Surrogate-model predictions

ceria (CeO2), H_i–Sc_Ce pair / estimated HSE06 / binding energy of the complex for neutral defects (energy cost of separating the pair) 3.21 eV
monoclinic HfO2 in P21/c, Mo_Hf–Ba_Hf pair / surrogate HSE06 / binding energy of the complex for EF at the CBM (energy cost of separating the pair) -0.54 eV
Ga1 In1 O4 Zn1 in P2/m, V_Zn–Ca_In pair, an ordered alloy / surrogate HSE06 (remark: shallow levels aren't counted) / charge-state transition level (0/−2) referenced to the VBM 1.6 eV
wurtzite BeO, S_O–In_Be pair / estimated HSE06 (remark: shallow levels aren't counted) / charge-state transition level (+2/+1) under the CBM 8.96 eV
Al2 O3 in R-3c, diffusion of the Br_O-V_O complex, corundum, 1+ charge state / surrogate r2SCAN / migration barrier 4.77 eV
HfZrO4 in Pc, Ge on Zr's site next to La on Hf's site, an ordered alloy / surrogate HSE06 / binding energy of the complex for Ge_Zr′′ + La_Hf′ ⇌ (Ge_Zr-La_Hf)′′′ (energy cost of separating the pair) -0.02 eV
ZrO2 in P42/nmc, B migration by the vacancy mechanism, tetragonal, on Zr's site, paired with a vacancy of Zr, charge -5 / ML-predicted r2SCAN / migration barrier 2.61 eV
low quartz (SiO2), Li_i–F_O pair / ML-HSE06 / binding energy of the complex for EF at the CBM (energy cost of separating the pair) -0.03 eV
cubic In2O3, Zr_In–Ga_O pair / estimated HSE06 / binding energy of the complex for neutral defects (energy cost of separating the pair) 1.03 eV
quartz-type GeO2, Fe_i–S_O pair / ML-estimated HSE06 / binding energy of the complex for neutral defects (energy cost of separating the pair) 0.23 eV
4H-SiC in P63mc, Cl on C's site next to Fe on C's site / estimated HSE06 (remark: shallow levels aren't counted) / charge-state transition level (0/−1) referenced to the VBM 2.74 eV
O3 Sr1 Ti1 in I4/mcm, diffusion of interstitial molybdenum, tetragonal, 4+ charge state / ML-estimated HSE06 / migration barrier 2.59 eV
anatase TiO2 in I41/amd, Sn on Ti's site next to a vacancy of Ti / ML-HSE06 / binding energy of the complex for Sn_Ti^× + V_Ti′′′′ ⇌ (Sn_Ti-V_Ti)′′′′ (energy cost of separating the pair) 0.13 eV
S1 Zn1 in F-43m, diffusion of the F_S-V_S complex, zinc-blende, 3+ charge state / ML-predicted HSE06 / migration barrier 1.67 eV
diamond-cubic Ge in Fd-3m, B on Ge's site next to Zn on Ge's site / surrogate HSE06 / binding energy of the complex for EF at the VBM (energy cost of separating the pair) -0.6 eV
beta-Si3N4, C_i–As_N pair / surrogate HSE06 (remark: shallow levels aren't counted) / charge-state transition level (0/−1) under the CBM 2.03 eV
N1 Ta1 in P-6m2, diffusion of the Bi_Ta-V_Ta complex, WC-type / surrogate r2SCAN / migration barrier 3.77 eV
zinc-blende ZnSe in F-43m, Mn on Zn's site next to N on Se's site / ML-HSE06 / binding energy of the complex for EF at the CBM (energy cost of separating the pair) -0.26 eV
wurtzite AlN, C_i–P_Al pair / ML-estimated HSE06 / binding energy of the complex for P_Al^•• + C_i′′ ⇌ (P_Al-C_i)^× (energy cost of separating the pair) 4.1 eV
Mg1 O1 in Fm-3m, diffusion of the Cu_Mg-V_Mg complex, rock-salt, 3- charge state / ML-estimated r2SCAN / migration barrier 1.75 eV
rhombohedral LaAlO3 in R-3c, Ta on La's site next to a vacancy of La / ML-HSE06 (remark: shallow levels aren't counted) / charge-state transition level (+2/+1) referenced to the VBM 0.25 eV
A-type La2O3, F_O–B_La pair / ML-predicted HSE06 / binding energy of the complex for B_La^• + F_O^• ⇌ (B_La-F_O)^•• (energy cost of separating the pair) 0.33 eV
Ga1 N1 in P63mc, diffusion of the Sr_Ga-V_Ga complex, wurtzite, 4- charge state / ML-predicted HSE06 / migration barrier 2.57 eV
O4 Si1 Zr1 in I41/amd, diffusion of interstitial hafnium, zircon-type, 4+ charge state / estimated r2SCAN / migration barrier 1.11 eV
Si in Fd-3m, diffusion of the N_Si-V_Si complex, diamond-cubic, 2+ charge state / ML-r2SCAN / migration barrier 2.51 eV
C1 Ti1 in Fm-3m, diffusion of the W_Ti-V_Ti complex, rock-salt / ML-predicted r2SCAN / migration barrier 5.55 eV
cubic BAs in F-43m, Na on B's site next to Nb on B's site / ML-estimated HSE06 (remark: shallow levels aren't counted) / charge-state transition level (+2/+1) referenced to the VBM 0.16 eV
O3 Y2 in Ia-3, diffusion of interstitial silicon, bixbyite, 2- charge state / ML-estimated r2SCAN / migration barrier 1.59 eV
cubic GaP, Si_Ga–Cu_Ga pair / ML-HSE06 / binding energy of the complex for Cu_Ga′ + Si_Ga^• ⇌ (Cu_Ga-Si_Ga)^× (energy cost of separating the pair) 0.47 eV
ZB InP, Se_P–Ag_In pair / ML-HSE06 / binding energy of the complex for EF at midgap (energy cost of separating the pair) 0.89 eV
zincite (ZnO), H_i–Zr_Zn pair / ML-HSE06 / binding energy of the complex for Zr_Zn^•• + H_i^• + 2 e⁻ ⇌ (Zr_Zn-H_i)^• (energy cost of separating the pair) -0.37 eV
N2 O1 Si2 in Cmc21, diffusion of interstitial niobium, orthorhombic, 1+ charge state / estimated HSE06 / migration barrier 0.66 eV